formula & symmetry & method & crystal density [g cm⁻³] \\
\hline
SrCa$_{2}$SnBr$_{8}$ & P2/m, no. 10 & ML-r2SCAN+rVV10 & 3.8 \\